Estimates, from a fitted model

# ML-estimated band gap [electron volts]; ML-estimated linear thermal expansion coefficient [ppm/K]; ML-estimated modulus of compression [GPa]; ML-estimated Knoop hardness [GPa]; ML-estimated static dielectric constant ε_s
Cr2HgPb3Se4S3: 0.77 11.8 49.2 1.4 42
EuHgGeSe3.56S0.44: 2.04 13.4 37.8 1.6 14
Ca3WS0.1O5.9: 3.44 11.5 124 6.5 19
cubic In0.8Ga0.2P [#216]: 1.63 5.2 71 5.5 12
Rb2Bi2Pd3Se10: 0.93 19.0 23.7 1.4 18
BaCaSiS4: 4.07 14.6 39.1 2.5 12
GdMg3P3: 1.37 10.6 62 4.5 17
Tl2.7Cu0.3AsS3: 1.50 20.9 21.8 0.53 29